A fitted model's guesses for possibly hypothetical materials.

We ran ML-r²SCAN+rVV10 on Al and In on each other's sites in InAlSb2 (P-4m2) (charge: 0) and found that its energy cost of swapping two nearby atoms is -0.03 eV.

When Ba1 Hg1 Se2 (Pmc21) is calculated with ML-r²SCAN+rVV10, the hole effective mass is 1.08 m_0.

When amorphous B17Fe80Nb3 is calculated with ML-r2SCAN (remark: a learned potential made the glass), the per-atom formation energy is 0.06 eV/atom.

We ran ML-r²SCAN+U+rVV10 on TlVBrCl3 (C2/m) and found that its m_e* is 5.9 m_0.

When Pd5 Rh4 S8 Te2 (P63) is calculated with ML-r2SCAN, the intrinsic resistivity at 300 K is 107 μΩ·cm.

When a (100)-oriented surface of Ge1 Ir1 Sc1 (Pnma) is calculated with ML-r2SCAN, the surface energy per unit area is 1.83 J/m2.

When amorphous La63Ta37 oxynitride with 50% N is calculated with ML-r²SCAN+rVV10 (remark: a learned potential made the glass), the Young's modulus of elasticity is 87 GPa.

When PdSe2 monolayer in contact with Al(111) is calculated with ML-r²SCAN+rVV10, the unrelaxed interfacial cleavage energy is 2.28 J/m2.

When the In0.375Al0.375Ga0.25As0.8125P0.1875/In0.0625Al0.875Ga0.0625As heterojunction, (001) orientation, at the in-plane lattice constant of InP is calculated with ML-HSE06 + spin-orbit coupling (remark: this method failed a lab check), the barrier height for electrons going from the first layer to the second layer is 0.21 eV.

We ran ML-r²SCAN+rVV10 with HSE06 band edges on a sulfur vacancy defect in Ag2 Hg2 S4 Se1 Si1 (P21) (at the defect's most favorable μ limit) (remark: further charges may be stable) and found that its defect formation energy E^f for a mid-gap Fermi level is 0.85 eV.

We ran ML-r²SCAN with HSE06 band edges on Li on As's site in SrZn2(AsO4)2 (P21/c) (remark: further charges may be stable) and found that its (0/-1) defect level above the top of the valence band is 2.49 eV.

When amorphous Zr0.76Ba0.24OxNy (N/(N+O) = 0.64) is calculated with ML-r²SCAN+rVV10 (remark: a learned potential made the glass), the per-atom formation energy is -2.27 eV/atom.

When an YPd3/H-terminated diamond(100) Schottky junction is calculated with ML-r2SCAN, the interfacial energy σ is 1.46 J/m2.

We ran ML-r2SCAN on Ba1 F9 Li3 Ni2 (R-3) and found that its heat of formation is -3.02 eV/atom.

We ran ML-PBEsol on the (105) surface of Er2AlSi2 (Immm) and found that its work function Φ is 3.82 eV.

When the cubic NbN(100)/trigonal La2O2Se(0001) interface is calculated with ML-r²SCAN+rVV10 (remark: this method failed a lab check), the work of separation (WoS) is 1.29 J/m2.